an ML model of a dielectric-dependent hybrid + spin-orbit coupling predicts that the Ba₀.₅Ca₀.₅ZrO₃–BiSc₀.₂₅In₀.₇₅O₃ heterointerface grown on BiSc₀.₂₅In₀.₇₅O₃(001) (remark: this method failed a lab check) has a valence band offset Ev(Ba₀.₅Ca₀.₅ZrO₃) − Ev(BiSc₀.₂₅In₀.₇₅O₃) of -1.2 eV.

ML-r2SCAN with hybrid band edges predicts that a-Sr₀.₈Al₀.₂O₁.₁ on Ge (remark: a learned potential made the glass; this method failed a lab check) has a conduction-edge offset (Sr₀.₈Al₀.₂O₁.₁ relative to Ge) of 2.2 eV.

ML-r²SCAN predicts that Li3AsSe2S2 (C2) has an incompressibility of 28 GPa.

ML-r²SCAN gives amorphous SiO₂/HfO₂ with a mixed-oxide dipole layer (50% Li, 50% Yb) (remark: a learned potential made the glass; this method failed a lab check; the HfO2 is largely crystalline) a threshold-voltage change (ΔVTH) of -0.65 V.